| Formula | Symmetry | Functional | Stiffness matrix element C44 [GPa] |
|---|---|---|---|
| TiMnCr2B6 | Cmcm | ML-DFT-r2SCAN | 214.9 |
| La5Y5SiGeS8 | No. 6 | ML-r²SCAN+rVV10 | 58.1 |
| Y2CuAu3Ga4 | F-43m | ML-DFT-r2SCAN | 29.3 |
| Ag2KVF6 | R-3m | ML-r²SCAN+U | 9.5 |
| Sr30P19Pt2Au3 | No. 82 | ML-r²SCAN+rVV10 | 21.4 |
| MnGeOTe | Pna21 | ML-DFT-r2SCAN | 17.7 |
| CaSrZnS3 | No. 62 | ML-r²SCAN+rVV10 | 30.8 |
| CaAs2 | No. 141 | ML-DFT-r2SCAN | 22.6 |
| Ba2InF7 | No. 19 | ML-DFT-r2SCAN | 24.7 |
| Hf6MgAl5Zn12 | No. 2 | ML-DFT-r2SCAN | 78.5 |
| Sc4GaBC2 | P-6m2 | ML-DFT-r2SCAN | 59.0 |
| holmium(III) sulfide | No. 12 | ML-DFT-r2SCAN | 38.3 |
| BaNbCu2I6F19 | R-3 | ML-DFT-r2SCAN | 10.2 |
| ScRuIn2 | Cmcm | ML-DFT-r2SCAN | 51.0 |
| Zr2NiPt | No. 31 | ML-DFT-r2SCAN | 63.8 |
| Mg8PtGa2 | C2/m | ML-DFT-r2SCAN | 36.4 |
| TiRu3Si2C2 | P3m1 | ML-DFT-r2SCAN | 121.6 |
| AgBO2 | R-3c | ML-DFT-r2SCAN | 6.7 |
| CrCoBi2PtS8O2 | No. 129 | ML-r²SCAN+U | 21.2 |
| CsCd2I5 | No. 11 | ML-r²SCAN+rVV10 | 5.1 |
| SbI3Br2Cl6 | No. 2 | ML-r²SCAN+rVV10 | 5.4 |
| CuZnSe2 | No. 115 | ML-r²SCAN+rVV10 and r²SCAN | 25.3 |
| Ca4ZnSe5 | No. 43 | ML-r²SCAN+rVV10 | 24.4 |
| VBeGe3 | No. 63 | ML-DFT-r2SCAN | 75.8 |